Surrogate-model predictions for materials that may not exist (not simulated directly).

junction between AlAs<sub>1−x</sub>P<sub>x</sub> (x = 0.5625) and In<sub>0.125</sub>Ga<sub>0.875</sub>As<sub>0.75</sub>Sb<sub>0.25</sub> on In<sub>0.125</sub>Ga<sub>0.875</sub>As(001)
functional: ML-HSE06 + SOC
remark: this method failed a lab check
CBM of In<sub>0.125</sub>Ga<sub>0.875</sub>As<sub>0.75</sub>Sb<sub>0.25</sub> relative to AlAs<sub>0.4375</sub>P<sub>0.5625</sub>: 0.06 eV

iridium containing dissolved gold at 900 kelvin
functional: ML-r2SCAN
free energy of solute segregation to grain boundaries: -0.67 eV

CsLiZrBr6 (P-31c)
functional: ML-r2SCAN+rVV10
hole eff. mass: 9.6 mₑ

MgCu3SnRu8Au23 (Cm)
functional: ML-r2SCAN
B<sub>0</sub>: 163 GPa

monoclinic O<sub>3</sub>SiSr (No. 15), strontium-site lithium
functional: ML-HSE06
remark: further charges may be stable
(0/-) defect level above the top of the valence band: 0.90 eV

junction between β-Ga<sub>2</sub>O<sub>3</sub> and β-Al<sub>1.25</sub>In<sub>0.5</sub>Ga<sub>0.25</sub>O<sub>3</sub> on β-Al<sub>1.25</sub>Ga<sub>0.75</sub>O<sub>3</sub>(−201)
functional: an ML model of a dielectric-dependent hybrid + SOC
remark: this method failed a lab check
CBM of β-Al<sub>1.25</sub>In<sub>0.5</sub>Ga<sub>0.25</sub>O<sub>3</sub> relative to β-Ga<sub>2</sub>O<sub>3</sub>: 0.53 eV

SnSe (010) [Cmcm] grown on orthorhombic Cd<sub>2</sub>GeAs<sub>4</sub> (100)
functional: ML-r2SCAN+rVV10
remark: this method failed a lab check
work of separation W<sub>sep</sub>: 0.46 J/m^2

monoclinic BaF<sub>6</sub>Hf (No. 14), neutral fluorine vacancy, F-rich
functional: ML-r2SCAN
energy of formation: 6.53 eV

cubic ZnS (110)/chalcopyrite CaGeN<sub>2</sub> (110) heterointerface, coincidence cell 2
functional: ML-r2SCAN+rVV10 with HSE06 band edges
VBM of ZnS relative to CaGeN<sub>2</sub>: 0.04 eV

glassy Al<sub>0.88</sub>Si<sub>0.08</sub>Y<sub>0.04</sub>O<sub>1.54</sub>
functional: ML-r2SCAN
remark: a learned potential made the glass
predicted band gap (tail states included): 4.21 eV

orthorhombic CrIn<sub>2</sub>Sr (No. 63)
functional: ML-r2SCAN
remark: without LO-TO splitting
highest Γ-point phonon frequency: 191 cm^-1

cubic GeTe (100) grown on cubic RbHgF<sub>3</sub> (110)
functional: ML-r2SCAN+rVV10
remark: this method failed a lab check
work of separation W<sub>sep</sub>: 0.98 J/m^2

hexagonal CuS (0001) grown on rhombohedral Pt<sub>3</sub>Te<sub>4</sub> (0001)
functional: ML-r2SCAN+rVV10
remark: this method failed a lab check
work of separation W<sub>sep</sub>: 0.88 J/m^2

glassy Ge<sub>0.11</sub>Si<sub>0.03</sub>Se<sub>0.86</sub>
functional: ML-r2SCAN with HSE06's shift
remark: a learned potential made the glass; this method failed a lab check
predicted Tauc bandgap E<sub>g</sub>: 1.62 eV

Cr (110) on calcite-structured MgCO<sub>3</sub> (10−14)
functional: ML-r2SCAN+rVV10 with HSE06 band edges
n-type barrier height: 2.33 eV

Fe(110) on SrF2(110) (fluorite structure)
functional: ML-r2SCAN+rVV10 with HSE06 band edges
n-type barrier height: 3.24 eV

L-Mg<sub>2</sub>NF (101)/tetragonal NiF<sub>2</sub> (100) heterointerface
functional: ML-r2SCAN+rVV10 with HSE06 band edges
VBM of Mg<sub>2</sub>NF relative to NiF<sub>2</sub>: 2.39 eV

orthorhombic Au<sub>6</sub>Ni<sub>6</sub>Sc (No. 71)
functional: ML-r2SCAN
predicted energy band gap: 0.00 eV

LaGa3O6 (C2/m), at 300 K
functional: ML-r2SCAN+U
isotopically pure κ<sub>ph</sub>: 8.0 W/m·K

monoclinic LaSTeTl(0 1 1) surface (No. 14), from the bulk band edges
functional: ML-HSE06
ionization energy: 4.62 eV

triclinic CaNbO<sub>4</sub> (No. 2), niobium-site iron
functional: an ML model of the study of a defect (r2SCAN, against HSE06's band edges)
remark: further charges may be stable
defect formation energy at mid-gap under the most favorable growth conditions: 0.49 eV

ScMgSbTe (P4/mmm)
functional: ML-PBEsol
predicted energy band gap: 0.00 eV

MgS/InAs0.25P0.75 on GaSb(001)
functional: ML-HSE06 + SOC
remark: this method failed a lab check
VBM of MgS relative to InAs<sub>0.25</sub>P<sub>0.75</sub>: -1.79 eV

orthorhombic CrNb<sub>12</sub>P<sub>23</sub>V<sub>24</sub>(1 1 1) surface (No. 25)
functional: ML-r2SCAN
surface energy per unit area: 2.17 J/m^2